Estimated by a model fitted to DFT

{"formula": "P-3m1 Sb2Te(0001) on P4/mmm TiAl(001)", "xc": "ML-r2SCAN+rVV10", "work of separation per unit area [J/m²]": 2.8}
{"formula": "P4mm BaTiO3(100) on Pnma CaZrO3(001)", "xc": "ML-r2SCAN+rVV10", "work of separation per unit area [J/m²]": 1.3}
{"formula": "cubic Ti3AlN(110)/orthorhombic ScAlN2(110) [wurtzite (10-10)]", "xc": "ML-r2SCAN+rVV10", "remark": "this method failed a lab check: work of separation", "work of separation per unit area [J/m²]": 3.1}
{"formula": "rhombohedral PdCoO2(01-12)/cubic SrTl(110)", "xc": "ML-r2SCAN+rVV10", "work of separation per unit area [J/m²]": 2}
{"formula": "P63/mmc C(0001) on I4/mmm Ba2ZrO4(001)", "xc": "ML-r2SCAN+rVV10", "remark": "this method failed a lab check: work of separation", "work of separation per unit area [J/m²]": 0.5}
{"formula": "P4/mmm MnAl(001) on I-42d CuGaS2(110)", "xc": "ML-r2SCAN+rVV10", "remark": "this method failed a lab check: work of separation", "work of separation per unit area [J/m²]": 1.9}
{"formula": "C2/m Ga4GeO8(001) on P4/n SrBr2(001)", "xc": "ML-r2SCAN+rVV10", "work of separation per unit area [J/m²]": 0.7}
{"formula": "cubic Au(100)/cubic RbHgF3(110)", "xc": "ML-r2SCAN+rVV10", "remark": "this method failed a lab check: work of separation", "work of separation per unit area [J/m²]": 1}
{"formula": "tetragonal K2MgH4(001)/tetragonal ZnGeAs2(100)", "xc": "ML-r2SCAN+rVV10", "work of separation per unit area [J/m²]": 0.7}
{"formula": "cubic CuS2(100)/tetragonal ZnSnP2(100)", "xc": "ML-r2SCAN+rVV10", "remark": "this method failed a lab check: work of separation", "work of separation per unit area [J/m²]": 0.7}
{"formula": "cubic Na(110)/orthorhombic Ti2Se(010)", "xc": "ML-r2SCAN+rVV10", "work of separation per unit area [J/m²]": 1}
{"formula": "cubic PrH2(111)/trigonal Ti2O(01-11)", "xc": "ML-r2SCAN+rVV10", "work of separation per unit area [J/m²]": 1.7}